# Learned estimates of DFT results for materials that may not exist (not first-principles results)

Task: estimate the ML-r2SCAN result for the (0001) surface plane of Hf$_{16}$Hg$_2$V$_6$Ta$_3$ [R$\bar{3}$m].
Answer: r²SCAN ΔE$_{ads}$(O) -3.45 eV

Q: What does ML-r2SCAN give for the (10-10) surface of Ca3NiW2O9 [P63/mmc]?
A: The r²SCAN ΔE$_{ads}$(H) is -0.50 eV.

Q: What does ML-RPBE give for the (023) surface plane of Co$_3$O$_4$Cr [Cmcm]?
A: The H adsorption energy (RPBE) is -0.16 eV.

Task: estimate the ML-RPBE result for the (010) surface plane of SnIn$_2$Te [Pbcn].
Answer: H adsorption energy (RPBE) 0.53 eV

Q: What does ML-r2SCAN give for the (103) surface plane of Zn$_3$Ti [I4/mmm]?
A: The r²SCAN ΔE$_{ads}$(Cl) is -2.16 eV.

Q: What does ML-RPBE give for the (0001) surface plane of SnP$_3$ [R$\bar{3}$m]?
A: The CO adsorption energy (RPBE) is -0.02 eV.

Q: What does ML-RPBE give for the (111) surface of KYPt2 [P4/mmm]?
A: The H adsorption energy (RPBE) is -0.46 eV.

Task: estimate the ML-RPBE result for the (001) surface plane of Pt$_6$LaGe [P4/mmm].
Answer: H adsorption energy (RPBE) -0.46 eV

Task: estimate the ML-r2SCAN result for the (110) surface plane of RhPdSc$_2$ [Fm$\bar{3}$m].
Answer: r²SCAN ΔE$_{ads}$(H) -0.80 eV

Task: estimate the ML model of the study of adsorption in HSE06+D4 (starting from r²SCAN's structures) result for the (20$\bar{1}$) surface plane of HfCrAs [C2/m].
Answer: energy of adsorption of hydrogen from D4-corrected HSE06 -0.81 eV

Q: What does ML-r2SCAN give for the (110) surface of BSb3N [P2]?
A: The r2SCAN-calculated adsorption energy E$_{ads}$ for CO is -0.66 eV.

Q: What does an ML model of the study of adsorption in HSE06+D4 (starting from r²SCAN's structures) give for the (001) surface plane of CuAu$_2$Ta [Pmmn]?
A: The energy of adsorption of hydrogen from D4-corrected HSE06 is -0.39 eV.

Q: What does ML-r2SCAN give for the (001) surface plane of Pd$_7$MgSb$_2$ [I4/mmm]?
A: The r2SCAN-calculated adsorption energy E$_{ads}$ for H$_2$O is -0.36 eV.

Q: What does ML-RPBE give for the (20$\bar{1}$) surface plane of Ru$_2$N$_5$ [C2/c]?
A: The H adsorption energy (RPBE) is -0.09 eV.

Q: What does ML-RPBE give for the (111) surface of TiNi7 [Fm-3m]?
A: The H adsorption energy (RPBE) is -0.61 eV.

Task: estimate the ML-r2SCAN result for the (20$\bar{1}$) surface plane of CuPd$_2$Ni$_3$ [C2/m].
Answer: r2SCAN-calculated adsorption energy E$_{ads}$ for CO -1.73 eV